TaIr on Ga2AsP(001) by ML-r²SCAN with HSE06 band edges (remark: this method failed a lab check) -> electron barrier 0.93 eV
VPd<sub>3</sub> on a gallium arsenide (100) substrate by ML-r²SCAN with HSE06 band edges (remark: this method failed a lab check) -> electron barrier 0.70 eV
TaPd<sub>3</sub> on a Ga<sub>2</sub>AsP(001) substrate by ML-r²SCAN with HSE06 band edges (remark: this method failed a lab check) -> electron barrier 1.05 eV
molybdenum monoboride on a 4H-SiC(000-1) substrate by ML-r²SCAN with HSE06 band edges (remark: this method failed a lab check) -> electron barrier 1.24 eV
dicopper antimonide on a silicon(110) substrate by ML-r²SCAN with HSE06 band edges (remark: this method failed a lab check) -> electron barrier 0.58 eV
ZrNi<sub>2</sub>Si<sub>2</sub> on a H-terminated diamond(100) substrate by ML-r²SCAN with HSE06 band edges (remark: this method failed a lab check) -> electron barrier 4.86 eV
Pt<sub>2</sub>Ga<sub>3</sub> on a boron arsenide (110) substrate by ML-r²SCAN with HSE06 band edges (remark: this method failed a lab check) -> electron barrier 1.57 eV
Hf<sub>2</sub>Pd on an O-terminated diamond(111) substrate by ML-r²SCAN with HSE06 band edges (remark: this method failed a lab check) -> electron barrier 3.18 eV
manganese monosilicide on a c-BN(001) substrate by ML-r²SCAN with HSE06 band edges (remark: this method failed a lab check) -> electron barrier 3.07 eV
ZrNi on a 4H-SiC(0001) substrate by ML-r²SCAN with HSE06 band edges (remark: this method failed a lab check) -> electron barrier 1.12 eV
pentamagnesium digallide on an α-Ga<sub>2</sub>O<sub>3</sub>(0001) substrate by ML-r²SCAN with HSE06 band edges (remark: this method failed a lab check) -> electron barrier 0.02 eV
niobium digermanide on a H-terminated diamond(100) substrate by ML-r²SCAN with HSE06 band edges (remark: this method failed a lab check) -> electron barrier 4.91 eV
HfRh<sub>3</sub> on a 6H-SiC(0001) substrate by ML-r²SCAN with HSE06 band edges (remark: this method failed a lab check) -> electron barrier 1.22 eV
NbCr<sub>2</sub> on a gallium antimonide (100) substrate by ML-r²SCAN with HSE06 band edges (remark: this method failed a lab check) -> electron barrier 0.42 eV
trimolybdenum silicide on a SiGe(110) substrate by ML-r²SCAN with HSE06 band edges (remark: this method failed a lab check) -> electron barrier 0.65 eV
Au<sub>3</sub>In on a diamond(111) substrate by ML-r²SCAN with HSE06 band edges (remark: this method failed a lab check) -> electron barrier 4.09 eV
ZrAg on an aluminum nitride (0001) substrate by ML-r²SCAN with HSE06 band edges (remark: this method failed a lab check) -> electron barrier 2.59 eV
MgRh on GaN(10-10) by ML-r²SCAN with HSE06 band edges (remark: this method failed a lab check) -> electron barrier 1.44 eV
ZrPt<sub>3</sub> on a cadmium telluride (110) substrate by ML-r²SCAN with HSE06 band edges (remark: this method failed a lab check) -> electron barrier 0.14 eV
Lu<sub>3</sub>Si<sub>5</sub> on an O-terminated diamond(110) substrate by ML-r²SCAN with HSE06 band edges (remark: this method failed a lab check) -> electron barrier 2.91 eV
YRh<sub>2</sub> on an AlGaN<sub>2</sub>(000-1) substrate by ML-r²SCAN with HSE06 band edges (remark: this method failed a lab check) -> electron barrier 1.13 eV
SrVO3 on AlGaN2(0001) by ML-r²SCAN with HSE06 band edges (remark: this method failed a lab check) -> electron barrier 1.02 eV
TaPd<sub>2</sub> on a boron phosphide (110) substrate by ML-r²SCAN with HSE06 band edges (remark: this method failed a lab check) -> electron barrier 1.31 eV
lanthanum dicarbide on a beryllium telluride (110) substrate by ML-r²SCAN with HSE06 band edges (remark: this method failed a lab check) -> electron barrier 1.22 eV
Ag<sub>3</sub>Sb on a 6H-SiC(0001) substrate by ML-r²SCAN with HSE06 band edges (remark: this method failed a lab check) -> electron barrier 1.13 eV
LaGa<sub>2</sub> on a diamond(100) substrate by ML-r²SCAN with HSE06 band edges (remark: this method failed a lab check) -> electron barrier 4.24 eV
YIr<sub>2</sub> on an InAlAs<sub>2</sub>(001) substrate by ML-r²SCAN with HSE06 band edges (remark: this method failed a lab check) -> electron barrier 0.30 eV
niobium monoxide on a H-terminated diamond(100) substrate by ML-r²SCAN with HSE06 band edges (remark: this method failed a lab check) -> electron barrier 4.74 eV
osmium diboride on a 4H-SiC(0001) substrate by ML-r²SCAN with HSE06 band edges (remark: this method failed a lab check) -> electron barrier 1.68 eV
ScAu on an AlGaN<sub>2</sub>(000-1) substrate by ML-r²SCAN with HSE06 band edges (remark: this method failed a lab check) -> electron barrier 1.48 eV
La<sub>3</sub>Sn<sub>7</sub> on a c-BN(110) substrate by ML-r²SCAN with HSE06 band edges (remark: this method failed a lab check) -> electron barrier 2.18 eV
NbCrN on ZnS(001) by ML-r²SCAN with HSE06 band edges (remark: this method failed a lab check) -> electron barrier 1.07 eV